Estimates, from a fitted model

# ML-estimated band gap [eV]; ML-estimated characteristic Debye temperature [K]
Cs3Sb1.4Bi0.6Cl9 | 2.81 150
CuSbPbS₀.₅₃Se₂.₄₇ | 0.90 178
AuSn₄Ta₂S₄I₇ | 1.28 134
AgInSrS₃ | 2.33 248
Ni0.96Y0.04O | 3.77 592
AgLuS₂ | 2.56 213
YAgSiO₄ | 4.10 411
K₂As₂PdS₆ | 1.69 192